Machine-learning estimates, not calculations

* beta-Ga2O3, Ga vacancy in the first coordination shell of substitutional Ca on the Ga site: ML-predicted HSE06 (remark: shallow levels aren't counted) transition level above valence band (+2/+1) 0.67 eV
* ferroelectric orthorhombic HfO2, first-neighbour pair formed by La on the Hf sublattice and the Lu_Hf substitutional defect: estimated HSE06 pair binding energy at total charge 0 0.71 eV
* monoclinic ZrO2, one In atom in place of a host Zr atom paired with a single C atom replacing O at nearest-neighbour distance: ML-HSE06 binding energy (positive if they attract) (C_O(+4) + In_Zr(-1) → C_O–In_Zr(+3)) 1.57 eV
* h-BN [P63/mmc], Sc atom occupying a B site beside substitutional Hf on the B sublattice: estimated HSE06 (remark: shallow levels aren't counted) -1/-2 ionization level above the VBM 5.54 eV
* 4H-SiC, P on C's site next to interstitial Co: ML-HSE06 (remark: shallow levels aren't counted) location of ε(+2/+1) above the valence band edge 1.99 eV
* corundum (Al2O3), Ba on Al's site next to Y on Al's site: estimated HSE06 energy lowering upon pairing, Ba_Al(+1) + Y_Al(+1) → Ba_Al–Y_Al(+2) 0.48 eV
* bixbyite In2O3, Cl at a site normally held by O and an interstitial In atom on neighbouring sites: ML-estimated HSE06 energy released by the reaction Cl_O(+1) + In_i(+1) → Cl_O–In_i(+2) -0.43 eV
* MgO, interstitial N atom in the +3 charge state, rock-salt: estimated HSE06 migration barrier 1.52 eV